According to ML-HSE06+SOC, the junction between Al0.125Ga0.875As0.5625Sb0.4375 and Al0.375Ga0.625As0.4375Sb0.5625, (110) orientation, at the in-plane lattice constant of AlAs (remark: this method failed a lab check) has a hole barrier from the first layer into the second of -0.02 eV.
At the ML-r²SCAN level, a (110)-oriented surface of Mn-Pd-Bi compound Mn2Pd9Bi (P4/mmm, No. 123) shows a surface energy of 1.50 J/m².
At the ML-r²SCAN+rVV10 level, Ru(0001)/ZnTiO3(10−14) (remark: this method failed a lab check) shows a work of separation of 1.70 J/m².
According to ML-r²SCAN, CaPtZn2Si (Imm2) has a plasma frequency of 5.78 eV.